Crystal; Method; Remark; E_form [eV atom⁻¹]
amorphous Ba0.65Ti0.19B0.16Ox; ML-r²SCAN+rVV10; a learned potential made the glass; -3.1
amorphous Sc84H16 at 2.417 g/cm³; ML-r²SCAN+rVV10; a learned potential made the glass; 0.0
amorphous Si73B20Al4Nb3 oxynitride with 37% N; ML-r²SCAN+rVV10; a learned potential made the glass; -2.1
amorphous In0.59Sn0.25Al0.16Ox; ML-r²SCAN+rVV10; a learned potential made the glass; -2.0
amorphous Ga37As8Sn16Te39; ML-r²SCAN+rVV10; a learned potential made the glass; -0.2
amorphous La–Si–Sb–Se (24 at.% La, 10 at.% Si, 13 at.% Sb and 53 at.% Se); ML-r²SCAN+rVV10; a learned potential made the glass; -1.1
amorphous Sb–Te–Se (30 at.% Sb, 56 at.% Te and 14 at.% Se); ML-r²SCAN+rVV10; a learned potential made the glass; 0.0
amorphous Ge–Se–S (35 at.% Ge, 48 at.% Se and 17 at.% S); ML-r²SCAN+rVV10; a learned potential made the glass; -0.2
amorphous Sn0.6Ge0.17La0.16W0.07Ox; ML-r²SCAN+rVV10; a learned potential made the glass; -2.1
amorphous Hf0.32Nb0.31W0.21Al0.16Ox; ML-r²SCAN+rVV10; a learned potential made the glass; -3.0
amorphous Sn0.72Si0.16Ba0.12Ox; ML-r²SCAN+rVV10; a learned potential made the glass; -2.1
amorphous hafnium zirconium silicon titanium oxide (Zr/(Hf+Zr+Si+Ti) = 0.06, Si/(Hf+Zr+Si+Ti) = 0.06, Ti/(Hf+Zr+Si+Ti) = 0.03); ML-r²SCAN+rVV10; a learned potential made the glass; -3.7
amorphous Ti48La31Ba11Ta10 oxide; ML-r²SCAN+rVV10; a learned potential made the glass; -3.5
amorphous Hf0.59Al0.35Zr0.06Ox; ML-r²SCAN+rVV10; a learned potential made the glass; -3.6
amorphous Ti71Co21P8; ML-r2SCAN meta-GGA; a learned potential made the glass; -0.3
amorphous Co–Pt–B (88 at.% Co, 5 at.% Pt and 7 at.% B); ML-r2SCAN meta-GGA; a learned potential made the glass; 0.1
amorphous Si0.39Zr0.34Ta0.27Ox; ML-r²SCAN+rVV10; a learned potential made the glass; -3.2
amorphous In71Sn29 oxide; ML-r²SCAN+rVV10; a learned potential made the glass; -1.8
amorphous Nb–C–H (48 at.% Nb, 42 at.% C and 10 at.% H, ρ = 2.351 g/cm³); ML-r²SCAN+rVV10; a learned potential made the glass; -0.1
amorphous In-Al-Sc-O-N (cation ratio In:Al:Sc = 53:37:10, N/(N+O) = 0.25); ML-r²SCAN+rVV10; a learned potential made the glass; -2.1
amorphous Ge16Sb21S48Se15; ML-r²SCAN+rVV10; a learned potential made the glass; -0.2
amorphous Ta–Y–Si (58 at.% Ta, 28 at.% Y and 14 at.% Si); ML-r2SCAN meta-GGA; a learned potential made the glass; 0.0
amorphous Ge–Sb–Te–Se (13 at.% Ge, 26 at.% Sb, 55 at.% Te and 6 at.% Se); ML-r²SCAN+rVV10; a learned potential made the glass; 0.0
amorphous Si0.215B0.538N0.246:H (35 at.% H, ρ = 1.727 g/cm³); ML-r²SCAN+rVV10; a learned potential made the glass; -0.2